compound; theory; remark; effective work function [eV]
film of LaTl on a-Al2O3; ML-r²SCAN; "a learned potential made the glass; this method failed a lab check"; 3.40